Surrogate-model predictions

estimated r2SCAN+rVV10 predicts that Hf(0001)/CsGeI3(11-20) (remark: this method failed a lab check: work of separation) has a work of separation W_sep of 1.82 J/m^2. estimated r2SCAN+rVV10 gives LaZn(111)/NdAlO3(0001) (remark: this method failed a lab check: work of separation) a work of separation W_sep of 1.69 J/m^2. estimated r2SCAN+rVV10 predicts that SnF3(100)/Sc2S3(001) has a work of separation W_sep of 0.7 J/m^2. estimated r2SCAN+rVV10 predicts that Sr(001) on Ti2N(110) (anti-rutile structure) (remark: this method has passed no lab check, and failed one on pairs that react) has a work of separation W_sep of 1.54 J/m^2. estimated r2SCAN+rVV10 predicts that MoC(10-10)/Pd7Se2(001) has a work of separation W_sep of 3.22 J/m^2. estimated r2SCAN+rVV10 predicts that AlF3(11-20)/cubic GeTe(100) has a work of separation W_sep of 0.23 J/m^2. estimated r2SCAN+rVV10 gives TiRu(100)/CrCl3(0001) (remark: this method failed a lab check: work of separation) a work of separation W_sep of 1.13 J/m^2. estimated r2SCAN+rVV10 gives FeNi3(110)/Sc2C(0001) a work of separation W_sep of 3.48 J/m^2. estimated r2SCAN+rVV10 gives Ta5Ge3(101)/RbO(011) (remark: this method failed a lab check: work of separation) a work of separation W_sep of 0.83 J/m^2. estimated r2SCAN+rVV10 gives HfB12(110)/Ag3AsSe3(11-20) (remark: this method failed a lab check: work of separation) a work of separation W_sep of 2 J/m^2. estimated r2SCAN+rVV10 gives I4/mmm ZrH2(101) on P-3m1 Ti2O(01-11) a work of separation W_sep of 2.26 J/m^2. estimated r2SCAN+rVV10 gives BiGaO3(001)/KI(110) a work of separation W_sep of 0.39 J/m^2.